Estimated by a model fitted to DFT

| formula | symmetry | system | functional | result |
|---|---|---|---|---|
| monoclinic HfO2 | - | Cu_Hf–F_O | ML-predicted HSE | binding energy (positive if they attract) (between neutral defects) 5.38 eV |
| monoclinic ZrO2 | - | Ba_Zr–La_Zr | surrogate HSE | binding energy (positive if they attract) (Ba_Zr(0) + La_Zr(-1) → Ba_Zr–La_Zr(-1)) 0.48 eV |
| diamond (C) | - | P_C–N_i | surrogate HSE | binding energy (positive if they attract) (between neutral defects) 3.33 eV |
| Ge-I | - | Ti_Ge–F_i | surrogate HSE | binding energy (positive if they attract) (Ti_Ge(0) + F_i(+1) → Ti_Ge–F_i(+1)) 0.63 eV |
| ZB GaAs | - | Te_As–Be_i | estimated HSE | binding energy (positive if they attract) (Te_As(+1) + Be_i(+2) → Te_As–Be_i(+3)) -0.81 eV |
| zircon (ZrSiO4) | - | La_Zr–V_O | surrogate HSE | binding energy (positive if they attract) (between neutral defects) 3.5 eV |
| c-In2O3 | - | K_i–O_i | ML-predicted HSE | binding energy (positive if they attract) (K_i(+1) + O_i(+1) → K_i–O_i(+2)) -0.17 eV |
| rutile TiO2 | - | Ag_Ti–Mn_i | ML-estimated HSE | binding energy (positive if they attract) (Fermi level at the host's own trapped hole's level) 0.37 eV |
| CuAu-I ordered InGaAs2 | - | B_Ga–P_Ga, an ordered alloy | ML-estimated HSE | binding energy (positive if they attract) (B_Ga(0) + P_Ga(0) → B_Ga–P_Ga(0)) 0.09 eV |
| wurtzite AlN | P63mc | S_N–Se_N | estimated HSE | binding energy (positive if they attract) (S_N(0) + Se_N(0) → S_N–Se_N(0)) 0.29 eV |
| sphalerite ZnTe | - | Y_Zn–V_Te | ML-estimated HSE | binding energy (positive if they attract) (Y_Zn(+1) + v_Te(0) → Y_Zn–v_Te(+1)) 0.68 eV |
| 4H-SiC | - | B_C–F_i | ML-HSE | binding energy (positive if they attract) (B_C(-1) + F_i(+1) → B_C–F_i(0)) 1.9 eV |
| cubic BN | - | S_N–Ti_B | surrogate HSE | binding energy (positive if they attract) (Fermi level at the conduction band's bottom) 1.42 eV |
| diamond cubic Si | Fd-3m | Pt_Si–Si_i | ML-predicted HSE | binding energy (positive if they attract) (Pt_Si(0) + Si_i(0) → Pt_Si–Si_i(0)) 2.51 eV |
| wurtzite GaN | P63mc | Be_i–Fe_i | estimated HSE | binding energy (positive if they attract) (Be_i(+2) + Fe_i(+1) → Be_i–Fe_i(+3)) -0.73 eV |
| beta-Si3N4 | - | V_Si–Mn_i | estimated HSE | binding energy (positive if they attract) (v_Si(0) + Mn_i(+2) → v_Si–Mn_i(+2)) 4.19 eV |